Read every value below as a machine-learned estimate of what the stated method would give, not as a calculation or measurement. Some random noise has been added.

Applied to Ba (110)/TiC (110) with Si at an areal density of 7.6 nm^-2 between film and substrate (remark: not checked against measurements), estimated r²SCAN gives the relaxed separation energy per unit area as about 1.6 J/m^2.
System: Al (001) in contact with Mo2C (110) across an interface containing 5.0 atoms of C per square nanometre (remark: not checked against measurements); functional: estimated r²SCAN; relaxed work of separation: 2.91 J/m^2.
If estimated r²SCAN is used for the Pt (111)/Li2SiO3 (100) boundary decorated with 3.0e14 atoms/cm² of S (remark: not checked against measurements), the resulting relaxed film-substrate work of separation is 0.12 J/m^2.
Evaluating the energy of segregation (dopant at the optimal interface site minus dopant in the semiconductor) for the Cr3Si/SiGe (110) interface with Ga occupying one Si site (remark: an idealized interface) with estimated r²SCAN gives about -0.4 eV.
In this work, the interfacial segregation energy (energy at the preferred interface site, taking the semiconductor interior as zero) for one C atom in an interstitial position at the junction of Pb and Si (001) (remark: an idealized interface) at the estimated r²SCAN level is about -1.5 eV.
